Task: estimate the ML-HSE06 + spin-orbit coupling result for GaAs0.125Sb0.875/InAs0.3125P0.6875 on InP(001) (remark: this method failed a lab check).
Answer: E_c(InAs₀.₃₁₂₅P₀.₆₈₇₅) - E_c(GaAs₀.₁₂₅Sb₀.₈₇₅) -0.60 eV

Task: estimate the ML-HSE06 + spin-orbit coupling result for In0.0625Ga0.9375P0.5625Sb0.4375/In0.3125Ga0.6875As0.4375P0.5625 on In0.625Ga0.375P(001) (remark: this method failed a lab check).
Answer: E_c(In₀.₃₁₂₅Ga₀.₆₈₇₅As₀.₄₃₇₅P₀.₅₆₂₅) - E_c(In₀.₀₆₂₅Ga₀.₉₃₇₅P₀.₅₆₂₅Sb₀.₄₃₇₅) -0.37 eV

Q: What does ML-HSE06 + spin-orbit coupling give for Cd₀.₄₃₇₅Zn₀.₅₆₂₅Se/In₀.₀₆₂₅Al₀.₉₃₇₅As₀.₈₁₂₅Sb₀.₁₈₇₅ on a (001) InP substrate (remark: this method failed a lab check)?
A: The E_c(In₀.₀₆₂₅Al₀.₉₃₇₅As₀.₈₁₂₅Sb₀.₁₈₇₅) - E_c(Zn₀.₅₆₂₅Cd₀.₄₃₇₅Se) is 0.59 eV.

Q: What does ML-HSE06 + spin-orbit coupling give for Mg₀.₉₃₇₅Zn₀.₀₆₂₅S/Ga₀.₅Al₀.₅As on a (001) GaAs substrate (remark: this method failed a lab check)?
A: The E_c(Al₀.₅Ga₀.₅As) - E_c(Zn₀.₀₆₂₅Mg₀.₉₃₇₅S) is 0.00 eV.

Task: estimate the ML-HSE06 + spin-orbit coupling result for Zn₀.₇₅Hg₀.₂₅Se/In₀.₃₁₂₅Ga₀.₆₈₇₅As₀.₈₁₂₅P₀.₁₈₇₅ on a (001) GaAs substrate (remark: this method failed a lab check).
Answer: E_c(In₀.₃₁₂₅Ga₀.₆₈₇₅As₀.₈₁₂₅P₀.₁₈₇₅) - E_c(Hg₀.₂₅Zn₀.₇₅Se) 0.19 eV

Task: estimate the ML-HSE06 + spin-orbit coupling result for Al₀.₇₅In₀.₂₅N/ZnO on a (0001) GaN substrate (remark: this method failed a lab check).
Answer: E_c(ZnO) - E_c(In₀.₂₅Al₀.₇₅N) -0.48 eV

Q: What does ML-HSE06 + spin-orbit coupling give for Al₀.₁₂₅Ga₀.₈₇₅As₀.₁₂₅Sb₀.₈₇₅/In₀.₁₈₇₅Al₀.₈₁₂₅As₀.₈₁₂₅Sb₀.₁₈₇₅ on a (110) In₀.₃₇₅Ga₀.₆₂₅As substrate (remark: this method failed a lab check)?
A: The E_c(In₀.₁₈₇₅Al₀.₈₁₂₅As₀.₈₁₂₅Sb₀.₁₈₇₅) - E_c(Al₀.₁₂₅Ga₀.₈₇₅As₀.₁₂₅Sb₀.₈₇₅) is 0.13 eV.

Q: What does ML-HSE06 + spin-orbit coupling give for GaSb/In₀.₂₅Al₀.₇₅As₀.₁₈₇₅Sb₀.₈₁₂₅ on a (001) In₀.₆₂₅Al₀.₃₇₅As substrate (remark: this method failed a lab check)?
A: The E_c(In₀.₂₅Al₀.₇₅As₀.₁₈₇₅Sb₀.₈₁₂₅) - E_c(GaSb) is 0.05 eV.